Formula	Space group	Case	Functional	Remark	Result
hexagonal MoS$_2$ (0001) on top of Ru (0001)	-	-	ML-r2SCAN+rVV10	this method failed a lab check	ideal work of separation (W$_{sep}$) 1.65 J/m^2
Fe$_4$SrO$_7$	P6$_3$/m	neutral O vacancy, O-rich	ML-r2SCAN+rVV10	-	formation energy 3.94 eV
MgAl$_2$O$_4$ (110) on top of orthorhombic As$_2$S$_3$ (100)	-	-	ML-r2SCAN+rVV10	this method failed a lab check	ideal work of separation (W$_{sep}$) 0.54 J/m^2
C10H10ClNO3	P21	Cl on C's site, in the growth that favours it most	ML-r2SCAN with HSE06 band edges	further charges may be stable	midgap formation energy 2.43 eV
I-4 ZnAl2Se4(100) on R-3 ZnGeO3(0001)	-	-	ML-r2SCAN+rVV10 with HSE06 band edges	-	valence band step from ZnGeO$_3$ to ZnAl$_2$Se$_4$ -0.47 eV
Ni(001) on Li2CO3(001) (zabuyelite structure)	-	-	ML-r2SCAN+rVV10	this method failed a lab check	separation work 0.54 J/m^2
ReSi$_3$BP$_4$	R3m	(20$\bar{2}$5) surface, from the bulk band edges	ML-DFT (r2SCAN)	-	ionization potential 5.12 eV
crystalline RhAl gate on amorphous HfO$_2$, with 2 interfacial O atoms per nm²	-	-	ML-DFT (r2SCAN)	a learned potential made the glass	unrelaxed interfacial separation energy per unit area 3.10 J/m^2
Rb3LiV2O7	C2, no. 5	-	ML-DFT (r2SCAN)	-	valence-band hole effective mass 12.9 m0
MnPO$_4$	C2/c	-	ML-r2SCAN+U	without LO-TO splitting	top zone-centre optical mode 1112 cm⁻¹
BaGe6N8	Imm2	(100) surface	ML-r2SCAN+rVV10	-	ionization potential 5.52 eV
AlScYLaO$_6$	P2$_1$	migration of the La vacancy, ion charge: -1, path: the easiest	ML-r2SCAN on a learned potential's paths	-	E$_m$ 3.70 eV
Na4La3SbN3	Cmmm	-	ML-hybrid DFT (HSE06)	-	estimated E$_g$ 0.00 eV
PbZr2SnSe6	R-3	Se vacancy, in the growth that favours it most	ML-r2SCAN with HSE06 band edges	further charges may be stable	midgap formation energy 2.05 eV
CoBaSi$_2$	Pmmn	-	ML-DFT (r2SCAN)	-	estimated E$_g$ 0.00 eV
AuZnAgSiS$_4$	I$\bar{4}$	-	ML-r2SCAN+rVV10	-	formation energy per atom -0.50 eV/atom